{"compound": "RhSe bilayer", "method": "ML-r2SCAN+rVV10", "remark": "this method failed a lab check", "work of separation W_sep [J/m^2]": 0.54}
{"compound": "MoCdSO₆ bilayer", "method": "ML-r2SCAN+rVV10", "remark": "this method failed a lab check", "work of separation W_sep [J/m^2]": 0.45}
{"compound": "V₂PdSe₆ bilayer", "method": "ML-r2SCAN+rVV10", "remark": "this method failed a lab check", "work of separation W_sep [J/m^2]": 0.38}
{"compound": "VNiSe₂ bilayer", "method": "ML-r2SCAN+rVV10", "remark": "this method failed a lab check", "work of separation W_sep [J/m^2]": 0.38}
{"compound": "AgTe bilayer", "method": "ML-r2SCAN+rVV10", "remark": "this method failed a lab check", "work of separation W_sep [J/m^2]": 0.37}
{"compound": "AlSe bilayer", "method": "ML-r2SCAN+rVV10", "remark": "this method failed a lab check", "work of separation W_sep [J/m^2]": 0.22}
{"compound": "bilayer VNi2Te3", "method": "ML-r2SCAN+rVV10", "remark": "this method failed a lab check", "work of separation W_sep [J/m^2]": 0.36}
{"compound": "bilayer CuTe", "method": "ML-r2SCAN+rVV10", "remark": "this method failed a lab check", "work of separation W_sep [J/m^2]": 0.34}
{"compound": "ZrCl₃ bilayer", "method": "ML-r2SCAN+rVV10", "remark": "this method failed a lab check", "work of separation W_sep [J/m^2]": 0.19}
{"compound": "ThNI bilayer", "method": "ML-r2SCAN+rVV10", "remark": "this method failed a lab check", "work of separation W_sep [J/m^2]": 0.28}
{"compound": "RhPtTe₄ bilayer", "method": "ML-r2SCAN+rVV10", "remark": "this method failed a lab check", "work of separation W_sep [J/m^2]": 0.75}
{"compound": "TaBr₂ bilayer", "method": "ML-r2SCAN+rVV10", "remark": "this method failed a lab check", "work of separation W_sep [J/m^2]": 0.24}